Estimates for ideal, clean interfaces

Im-3m Fe(110) on P63/mmc Ti2InN(0001) by estimated r2SCAN+rVV10 → W_sep 5.02 J/m^2